Estimates for ideal, clean interfaces

cubic YNiSb(110) on top of tetragonal AgAlTe₂(110) by estimated r2SCAN+rVV10 → work of separation 1.6 J/m²
monoclinic Ni₃Sn₄(001) on top of hexagonal LaGa₂(0001) by estimated r2SCAN+rVV10 → work of separation 2.4 J/m²
hexagonal RhTe(101̄0) on top of hexagonal YCuO₂(112̄0) by estimated r2SCAN+rVV10 (remark: this method failed a lab check: work of separation) → work of separation 0.7 J/m²
cubic ScPd₃(100) on top of tetragonal Cr₅B₃(001) by estimated r2SCAN+rVV10 → work of separation 4.7 J/m²